Learned estimates of DFT results (not calculations)

Task: estimate the ML-r²SCAN+U+rVV10 result for a neutral Cr-site vacancy (V_{Cr}) in CrCl2·H2O in #62 (Cr-rich).
Answer: formation energy 4.27 eV